Machine-learning estimates for known or invented materials:

ML-r2SCAN predicts that Bi2TeSe5 (P-1) has a formation energy from the elements of -0.24 eV per atom.